ML-r2SCAN+rVV10 with HSE06 band edges predicts that MoSSe monolayer (S side down) in contact with Td-WTe2 (remark: this method failed a lab check) has an electron barrier height of 0.33 eV.

ML-r2SCAN+rVV10 with HSE06 band edges predicts that BaSnO3(100) with a Cu2CdGeTe4(001) overlayer, coincidence cell 2 has a valence band offset (Cu2CdGeTe4 relative to BaSnO3) of 1.91 eV.

ML-B3LYP gives CaZnO2 (P-4m2) a static relative permittivity of 8.5.

ML-r2SCAN+rVV10 gives Se-Sb-Bi-Si glass (33 at.% Sb, 16 at.% Bi and 3 at.% Si, balance Se) (remark: a learned potential made the glass) a formation energy per atom (E_form) of -0.18 eV/atom.

ML-HSE06 hybrid DFT gives Lu2Zr7Sn7Se29S2 (Cm) a high-frequency dielectric constant of 8.1.

ML-r2SCAN+rVV10 gives the Rb2PbPuS4 (111) surface (P2/m) a VBM depth below vacuum of 4.14 eV.

an ML model of a dielectric-dependent hybrid + spin-orbit coupling predicts that the junction between NaSb0.5Ta0.5O3 and CaTiO3, coherently strained to (001)-oriented SrTiO3 (remark: this method failed a lab check) has a conduction band offset (CaTiO3 relative to NaTa0.5Sb0.5O3) of -0.80 eV.

ML-r2SCAN meta-GGA gives P-Nb-B glass (31 at.% Nb and 19 at.% B, balance P) (remark: a learned potential made the glass; the modulus is about 15% above a fully relaxed glass's) a Young's modulus E of 143 GPa.

ML-r2SCAN+rVV10 gives the YCo2Hg3Se6 (001) surface (P1) (from the bulk band edges) a VBM depth below vacuum of 5.67 eV.

ML-r2SCAN meta-GGA predicts that amorphous Nb43Ti32Ta25 oxide (remark: a learned potential made the glass) has a total dielectric constant (electronic + ionic) of 24.4.

ML-r2SCAN meta-GGA gives Ra2H2Te (I4/mmm) (remark: without LO-TO splitting) a top zone-centre optical mode of 829 cm-1.

ML-r2SCAN with HSE06 band edges predicts that the point defect F_O in ZnGeO3 (R3c) (in the growth that favours it most) (remark: further charges may be stable) has a defect formation energy at mid-gap of -0.65 eV.

ML-r2SCAN meta-GGA predicts that the NbNi5Zn2 (110) surface (I4/mmm) has a surface energy γ of 2.18 J/m2.

ML-r2SCAN+U predicts that InFeO(PO4) (P-1) (at 300 K) has a κL (isotopically pure) of 3.5 W/(m·K).

ML-r2SCAN+rVV10 predicts that the Zn3N6Te2 (131) surface (C2/m) has a VBM depth below vacuum of 5.15 eV.

ML-r2SCAN+rVV10 predicts that TlBi25O39 (P1) has an average electron effective mass of 1.24 m_e.

ML-r2SCAN meta-GGA gives KAcCr2O8 (P-3m1) a static relative permittivity of 7.9.

ML-r2SCAN meta-GGA predicts that amorphous Si86Sr9B5 oxide (remark: a learned potential made the glass) has a total dielectric constant (electronic + ionic) of 4.76.

ML-r2SCAN meta-GGA predicts that amorphous Fe88Zr12 (remark: a learned potential made the glass) has a dens. of 7.53 g/cm³.

ML-r2SCAN+rVV10 predicts that silicon boron zirconium lithium oxide glass (Si0.31B0.26Zr0.26Li0.17O1.615) (remark: a learned potential made the glass) has a dens. of 3.14 g/cm³.

ML-r2SCAN+rVV10 predicts that amorphous Si40Al38B22 oxynitride with 35% N (remark: a learned potential made the glass) has a Young's modulus E of 134 GPa.

ML-DFT (PBEsol) predicts that Sr2ZnAg5Ge (R3c) has an E_f of -0.20 eV/atom.

ML-r2SCAN+rVV10 predicts that BaGeF6(11-20) covered by HfH2(101) (remark: this method failed a lab check) has an ideal work of separation (W_sep) of 0.54 J/m2.

ML-r2SCAN with HSE06's shift predicts that aluminum calcium boron silicon oxide glass (Al0.54Ca0.26B0.12Si0.08O1.41) (remark: a learned potential made the glass; this method failed a lab check) has an estimated E_Tauc of 5.91 eV.

ML-r2SCAN meta-GGA gives an amorphous SiO2/HfO2 stack with an oxide layer whose cations are 75% praseodymium and 25% gallium (remark: a learned potential made the glass; this method failed a lab check; the HfO2 is largely crystalline) a ΔVth of -0.487 V.

ML-DFT (PBEsol) predicts that Ti7W2C6Al2 (C2/m) has an estimated band-gap energy of 0.00 eV.

ML-HSE06 + spin-orbit coupling predicts that the junction between Ga0.125Al0.875As and Zn0.75Cd0.1875Mg0.0625S0.375Se0.625, coherently strained to (110)-oriented Ge (remark: this method failed a lab check) has a valence band offset (Al0.875Ga0.125As relative to Zn0.75Cd0.1875Mg0.0625S0.375Se0.625) of 0.82 eV.

ML-r2SCAN+U gives SrMn2SnO6 (R3) an average electron effective mass of 1.26 m_e.

ML-r2SCAN meta-GGA predicts that Y8Al7ZnAu8 (I4/mmm) has a shear modulus μ of 42.4 GPa.

ML-DFT (PBEsol) gives Sr2Co2AgPdN2 (Amm2) a bulk elastic modulus of 101 GPa.

ML-r2SCAN meta-GGA gives Hf12Co3SiRh2 (I4/mmm) a plasma frequency ωp of 2.20 eV.

ML-r2SCAN meta-GGA predicts that RhSbTe (Pca21) has a mh* of 0.35 m_e.